Estimated by a model fitted to DFT

monoclinic ZrO2 (P21/c), Se replacing O neighboring a Zr-site vacancy; ML-predicted HSE (remark: shallow levels aren't counted); transition level above valence band (0/-2): 2.3 eV
4H-SiC (P63mc), O replacing C neighboring S replacing Si; surrogate HSE; binding energy (positive if they attract) (O_C(0) + S_Si(+1) → O_C–S_Si(+1)): 2.44 eV
alpha-quartz SiO2, Nb replacing Si neighboring an interstitial N atom; ML-HSE (remark: shallow levels aren't counted); transition level below conduction band (0/-1): 1.55 eV
α-Al2O3, N replacing O neighboring Te replacing O; surrogate HSE (remark: shallow levels aren't counted); transition level above valence band (0/-1): 3.51 eV
AlN (aluminum nitride), Se replacing N neighboring an Al-site vacancy; ML-predicted HSE; binding energy (positive if they attract) (Fermi level at the valence band's top): 3.72 eV
ZnTe (zinc telluride), Te-vacancy-assisted migration of Te-site As, 1- charge state; ML-predicted HSE; migration barrier: 2.03 eV
Ge, Sn substitutional neighboring an interstitial Na atom; ML-HSE; binding energy (positive if they attract) (between neutral defects): 0.04 eV
wurtzite ZnO (P63mc), P on Zn's site next to interstitial Be; ML-estimated HSE; binding energy (positive if they attract) (P_Zn(+1) + Be_i(+2) + e⁻ → P_Zn–Be_i(+2)): -0.19 eV
c-BN, Y replacing B neighboring an interstitial Ni atom; estimated HSE; binding energy (positive if they attract) (Y_B(0) + Ni_i(-2) → Y_B–Ni_i(-2)): 1.38 eV
monoclinic HfO2 (P21/c), P on O's site next to Ta on Hf's site; ML-HSE (remark: shallow levels aren't counted); transition level above valence band (+2/0): 2.17 eV
BAs (F-43m), Ti migration by the interstitial mechanism, zinc-blende, charge +2; estimated r²SCAN; migration barrier: 2.64 eV
GaN (gallium nitride), As replacing N neighboring an interstitial Cl atom; ML-HSE; binding energy (positive if they attract) (Fermi level at the conduction band's bottom): 0.25 eV
diamond (C), H substitutional neighboring a Mg substitutional; ML-estimated HSE; binding energy (positive if they attract) (between neutral defects): 6.81 eV
A-La2O3, interstitial Be atom neighboring an interstitial vanadium atom; ML-predicted HSE; binding energy (positive if they attract) (between neutral defects): 0.52 eV
tetragonal SnO (P4/nmm), Fe(i) diffusion, 1+ charge state; ML-predicted HSE; migration barrier: 0.51 eV
rhombohedral AlLaO3 (R-3c), Nb replacing Al neighboring Sr replacing La; surrogate HSE; binding energy (positive if they attract) (between neutral defects): 4.46 eV
InP (indium phosphide), B replacing In neighboring an interstitial F atom; ML-HSE (remark: shallow levels aren't counted); transition level above valence band (+1/0): 0.48 eV
wurtzite BeO (P63mc), Te on O's site next to interstitial H; ML-HSE; binding energy (positive if they attract) (Te_O(-2) + H_i(-1) → Te_O–H_i(-3)): -0.3 eV
cubic Sc2O3 (Ia-3), Ca replacing Sc neighboring Se replacing O; ML-estimated HSE (remark: shallow levels aren't counted); transition level above valence band (+3/+1): 1.03 eV
rutile GeO2, Zn replacing Ge neighboring a Ge-site vacancy; estimated HSE; binding energy (positive if they attract) (Zn_Ge(-2) + v_Ge(0) → Zn_Ge–v_Ge(-2)): 0.67 eV
InGaZnO4 (indium gallium zinc oxide) (P2/m), Ag replacing Ga neighboring Na replacing In, ordered arrangement of the alloy atoms; estimated HSE; binding energy (positive if they attract) (Ag_Ga(-1) + Na_In(-2) → Ag_Ga–Na_In(-3)): -0.39 eV
sinoite (Si2N2O), Ag replacing Si neighboring Ga replacing N; surrogate HSE; binding energy (positive if they attract) (Ag_Si(+1) + Ga_N(+2) → Ag_Si–Ga_N(+3)): 4.92 eV
MgO (magnesium oxide), As replacing Mg neighboring an interstitial K atom; ML-HSE (remark: shallow levels aren't counted); transition level above valence band (0/-1): 6.24 eV
bixbyite In2O3, Ga replacing In neighboring an In-site vacancy; ML-predicted HSE (remark: shallow levels aren't counted); transition level below conduction band (+2/+1): 2.05 eV
2H-MoS2 (P63/mmc), P on Mo's site next to interstitial Li; ML-HSE; binding energy (positive if they attract) (between neutral defects): 1.85 eV
diamond cubic Si (Fd-3m), Pd on Si's site next to interstitial N; ML-estimated HSE (remark: shallow levels aren't counted); transition level above valence band (0/-1): 0.75 eV
zinc-blende ZnSe (F-43m), In on Zn's site next to interstitial N; ML-predicted HSE (remark: shallow levels aren't counted); transition level below conduction band (+2/+1): 2.4 eV
SnO2 (P42/mnm), W migration by the vacancy mechanism, rutile, on Sn's site, paired with a vacancy of Sn, charge -3; ML-estimated HSE; migration barrier: 3.82 eV
ordered zinc-blende Si0.5Ge0.5 (F-43m), B(i) diffusion, neutral charge state; surrogate r²SCAN; migration barrier: 0.74 eV
HfZrO4 (Pc), Te on O's site next to interstitial Hf, an ordered alloy; estimated HSE; binding energy (positive if they attract) (Fermi level at the host's own trapped hole's level): -3.16 eV
TiO2 (P42/mnm), F migration by the interstitial mechanism, rutile, charge -1; ML-estimated r²SCAN; migration barrier: 0.61 eV
ZrSiO4 (I41/amd), N replacing O neighboring Nb replacing Zr; ML-HSE (remark: shallow levels aren't counted); transition level below conduction band (+2/+1): 5.29 eV